# Neural-network predictions (not calculations)

| Compound | Symmetry | Method | Mean electron effective mass [m_e] |
|---|---|---|---|
| cesium scandium bismuth selenide Cs3Sc2BiSe6 | C2/m, No. 12 | ML-r2SCAN+rVV10 | 1.09 |
| actinium zinc manganese oxide Ac2ZnMnO6 | C2/m, No. 12 | ML-r2SCAN+U | 0.91 |
| CdH8C6Br2N5 | P-1, No. 2 | ML-r2SCAN+rVV10 | 5.4 |
| Cr4TeS3O16F4 | C2/c | ML-r2SCAN+U | 5.9 |
| thallium copper fluoride Tl2CuF4 | P2_1/c, No. 14 | ML-r2SCAN meta-GGA | 14.9 |
| C8H6Mn2O6S3 | P2_1/m, No. 11 | ML-r2SCAN+rVV10 | 7.2 |
| yttrium mercury indium sulfide YHgInS4 | Imma, No. 74 | ML-r2SCAN meta-GGA | 0.154 |
| NaCd4AsP2 | I-4m2 | ML-r2SCAN+rVV10 | 0.082 |
| Ba3PON3 | P2_13, No. 198 | ML-r2SCAN meta-GGA | 1.61 |
| CsTlSe2 | C2/c | ML-r2SCAN+rVV10 | 0.41 |
| Sc2Zn3Cd3Ga2O12 | P-6m2 | ML-r2SCAN meta-GGA | 0.29 |
| C10H10S8 | P-1 | ML-r2SCAN+rVV10 | 3.0 |
| P18H11BrCl2K2O | P-1, No. 2 | ML-r2SCAN+rVV10 | 2.53 |
| lithium tungsten indium phosphide LiWIn26P26 | F-43m, No. 216 | ML-r2SCAN+rVV10 | 0.177 |
| PbHf(PO4)2 | Pmmm | ML-r2SCAN meta-GGA | 1.08 |
| rubidium beryllium aluminum selenide RbBe2AlSe4 | R-3m, No. 166 | ML-r2SCAN, without spin-orbit coupling, over all directions | 0.44 |
| C14H17NO3 | Cc | ML-r2SCAN+rVV10 | 7.6 |
| sodium fluoride NaF3 | R-3m, No. 166 | ML-r2SCAN meta-GGA | 2.8 |
| cesium gold bromide Cs2AuBr5 | I4mm, No. 107 | ML-r2SCAN+rVV10 | 1.62 |
| Na2B2Se7 | C2/c, No. 15 | ML-r2SCAN meta-GGA | 0.77 |
| C12H7FeNO3S3 | P21 | ML-r2SCAN+rVV10 | 8.4 |
| cesium titanium vanadium bromide CsTiVBr6 | P312, No. 149 | ML-r2SCAN+U+rVV10 | 12.1 |
| Pb2(CO3)(Ge2O3) | Pnma, No. 62 | ML-r2SCAN meta-GGA | 0.71 |
| Cs2H2Se | C2/c | ML-r2SCAN+rVV10 | 0.70 |